Surrogate-model predictions

{"formula": "K (100) on a NbIr3 (100) substrate", "xc": "estimated r²SCAN+rVV10", "work of separation [J/m²]": 1.62}
{"formula": "Ta(110) on OsO2(110) (rutile structure)", "xc": "estimated r²SCAN+rVV10", "remark": "this method has passed no lab check, and failed one on pairs that react", "work of separation [J/m²]": 4.57}
{"formula": "P63/mmc Ti3SiC2(0001) on P6/mmm HfB2(10-11)", "xc": "estimated r²SCAN+rVV10", "work of separation [J/m²]": 4.18}
{"formula": "Co2Si (001) on a RuGe (100) substrate", "xc": "estimated r²SCAN+rVV10", "remark": "this method failed a lab check: work of separation", "work of separation [J/m²]": 3.68}
{"formula": "Fm-3m PaAs(100) on R3m InSe(0001)", "xc": "estimated r²SCAN+rVV10", "remark": "this method failed a lab check: work of separation", "work of separation [J/m²]": 0.57}
{"formula": "P6/mmm VB2(10-11) on Immm Nb3B4(101)", "xc": "estimated r²SCAN+rVV10", "work of separation [J/m²]": 3.7}
{"formula": "LaNi2 (110) on a Ti2O (0001) substrate", "xc": "estimated r²SCAN+rVV10", "work of separation [J/m²]": 3.86}
{"formula": "TiAlN2 (001) [rock salt (100)] on a cubic GeTe (100) substrate", "xc": "estimated r²SCAN+rVV10", "remark": "this method failed a lab check: work of separation", "work of separation [J/m²]": 1.49}